{"compound": "Si-Te-O-N glass (cation ratio Si:Te = 73:27, N/(N+O) = 0.1)", "method": "ML-r²SCAN+rVV10", "remark": "a learned potential made the glass", "mean bond length [Å]": 1.741}
{"compound": "non-crystalline Fe–Ti–Al–B (46 at.% Fe, 23 at.% Ti, 11 at.% Al and 20 at.% B)", "method": "ML-DFT (r2SCAN)", "remark": "a learned potential made the glass", "mean bond length [Å]": 2.562}
{"compound": "amorphous Se29Si23S48", "method": "ML-r²SCAN+rVV10", "remark": "a learned potential made the glass", "mean bond length [Å]": 2.192}
{"compound": "Si-Al-O-N glass (cation ratio Si:Al = 61:39, N/(N+O) = 0.31)", "method": "ML-r²SCAN+rVV10", "remark": "a learned potential made the glass", "mean bond length [Å]": 1.736}
{"compound": "amorphous Ga15Se74W11", "method": "ML-r²SCAN+rVV10", "remark": "a learned potential made the glass", "mean bond length [Å]": 2.413}
{"compound": "SiPBAlOx glass (Si:P:B:Al = 53:26:14:7)", "method": "ML-r²SCAN+rVV10", "remark": "a learned potential made the glass", "mean bond length [Å]": 1.582}
{"compound": "Ga–Te–Se glass (27 at.% Ga, 36 at.% Te and 37 at.% Se)", "method": "ML-r²SCAN+rVV10", "remark": "a learned potential made the glass", "mean bond length [Å]": 2.562}
{"compound": "amorphous Ca64Ge23B13 oxide", "method": "ML-r²SCAN+rVV10", "remark": "a learned potential made the glass", "mean bond length [Å]": 2.207}